These notes report only estimates from a machine-learned model of what the named methods would give, not calculations or measurements. Some random noise has been added.

For the neutral-state binding energy of B substituting for Si adjacent to an extra Ta atom between lattice sites in SiGe, ordered as zinc blende (the real alloy is random), ML-HSE06 yields about 1.7 eV.
The ML-r2SCAN number for the segregation energy (energy change on moving the dopant from inside the semiconductor to its most stable interface site) of one Mg atom in place of a host Si atom placed at the LaGa2-on-Si(001) interface (remark: an idealized interface) is -3.02 eV.
For a system consisting of an overlayer of Pt(001) on delafossite-type PtCoO2(01-12) with N at a dose of 1.2e15 cm^-2 at the buried interface (remark: this method has passed no lab check, and failed one on pairs that react), the ML-r2SCAN+rVV10 relaxed work of separation is 0.58 J/m2.
Turning to an extra Cl atom between lattice sites at the interface that Si(001) forms with Ta2B (relaxed from COD 1511330) (remark: an idealized interface), the ML-r2SCAN segregation energy (minimum dopant energy over interface sites minus its energy within the semiconductor) amounts to -2.45 eV.
In the ML-HSE06 description of Ni occupying one Si site and Be occupying one Si site in adjacent positions in the Si (Fd-3m) lattice, the pair binding energy (energy of the isolated neutral defects minus that of the neutral pair) is 0.7 eV.
We consider the W_i defect adjacent to the Zn_Hf substitutional defect in hafnon, HfSiO4, for which the ML-HSE06 binding energy (drop in energy from two distant neutral defects to one neutral pair) is 7.8 eV.
If you need the pair binding energy (energy of the isolated neutral defects minus that of the neutral pair) for La occupying one Si site as a nearest neighbour of As occupying one Si site in SiGe (F-43m), ML-HSE06 gives 1.55 eV.
For the Mo interstitial at the buried interface of YNi (relaxed from COD 2106095)-covered Ge(110) (remark: an idealized interface), the ML-r2SCAN best-site segregation energy is about -2.9 eV.
The table lists the ML-r2SCAN segregation energy (best interface site versus semiconductor bulk, negative values favour pile-up) for a single N interstitial at the interface between ZrSi2 and SiGe(110) (remark: an idealized interface) as -2.6 eV.
Here the neutral complex binding energy for substitutional Sc on the Ge site adjacent to substitutional Be on the Ge site in SiGe, ordered as zinc blende (the real alloy is random) is given by ML-HSE06 as 0.6 eV.
According to ML-r2SCAN, the best-site segregation energy (interface minus semiconductor interior) for a single P atom replacing Si located at the Si(111)/HfRh3 (relaxed from COD 1537856) boundary (remark: an idealized interface) equals -0.5 eV.
Modelling the Ag_Ge substitutional defect in the first coordination shell of one Al atom in an interstitial position in SiGe, ordered as zinc blende (the real alloy is random) with ML-HSE06, one finds that the binding energy (drop in energy from two distant neutral defects to one neutral pair) is 2.8 eV.
Entry for the H_i defect in the first coordination shell of one Bi atom in place of a host Ge atom in SiGe, ordered as zinc blende (the real alloy is random): ML-HSE06 neutral complex binding energy = about 0.2 eV.
For the Al-on-Ge substitution adjacent to Si on a host lattice site in Ge, the pair binding energy (neutral charge states, negative if unbound) at the ML-HSE06 level of theory is 0.3 eV.
What does ML-r2SCAN give for the segregation energy per dopant atom of B occupying one Si site placed at the TiPdGe-on-Si(001) interface (remark: an idealized interface)? about -0.95 eV.
